Surrogate-model predictions

At the ML-r²SCAN+rVV10 level, P2₁/m HfSe₃ (001) with a P2/c Lu₂WO₆ (100) overlayer shows a work of separation (WoS) of 0.37 J/m2.

According to ML-r²SCAN+rVV10, R-3c Ti2O3(0001) on P63/mmc ZrNi3(0001) has a work of separation (WoS) of 2.78 J/m2.

According to ML-r²SCAN+rVV10, P63/mmc La(0001) on Pnma Ni3B(010) has a work of separation (WoS) of 3.97 J/m2.

At the ML-r²SCAN+rVV10 level, P6₃/mmc RhTe (10-11) with a Cmcm Pd₃Te₂ (110) overlayer shows a work of separation (WoS) of 1.74 J/m2.

According to ML-r²SCAN+rVV10, I4/mmm Nd₂O₂Te (103) with a Fm-3m Li₃Sb (111) overlayer has a work of separation (WoS) of 0.75 J/m2.

At the ML-r²SCAN+rVV10 level, Pm-3m TiRu(111) on Pm-3m SmRh(111) shows a work of separation (WoS) of 4.01 J/m2.

At the ML-r²SCAN+rVV10 level, Fm-3m Rh (100) with an Im-3m Na (110) overlayer shows a work of separation (WoS) of 1.8 J/m2.

At the ML-r²SCAN+rVV10 level, Im-3m Mo (110) with an I4/mcm Nb₅Ge₃ (211) overlayer shows a work of separation (WoS) of 4.36 J/m2.

According to ML-r²SCAN+rVV10, Amm2 KNbO3(100) on F-43m ZnSe(100) has a work of separation (WoS) of 0.68 J/m2.

According to ML-r²SCAN+rVV10, I4₁md NbAs (001) with an I4₁/amd Mo₂N (101) overlayer has a work of separation (WoS) of 4.73 J/m2.

At the ML-r²SCAN+rVV10 level, P-1 HfZrO₄ (110) [baddeleyite (110)] with a R-3m Y₂C (0001) overlayer (remark: this method failed a lab check: work of separation) shows a work of separation (WoS) of 1.81 J/m2.

According to ML-r²SCAN+rVV10, Fm-3m MgS (100) with a P4/nmm SmSF (001) overlayer has a work of separation (WoS) of 0.34 J/m2.

At the ML-r²SCAN+rVV10 level, Fm-3m YP(100) on Pm-3m LaMg(110) shows a work of separation (WoS) of 1.39 J/m2.

At the ML-r²SCAN+rVV10 level, P63/mmc PtSb(10-10) on Im-3m Fe(100) shows a work of separation (WoS) of 2.65 J/m2.

At the ML-r²SCAN+rVV10 level, Pm-3m PbTiO₃ (110) with an Amm2 KNbO₃ (010) overlayer shows a work of separation (WoS) of 2.53 J/m2.

According to ML-r²SCAN+rVV10, P63/mmc Ti(0001) on Pm-3m ScRh3(110) has a work of separation (WoS) of 5.67 J/m2.